At the ML-r²SCAN level, a-(HfO2)0.6(TeO2)0.4 (remark: a learned potential made the glass) shows a static relative permittivity of 17.4.
According to ML-r²SCAN, amorphous Zn66Pb34 oxide (remark: a learned potential made the glass) has a static relative permittivity of 16.2.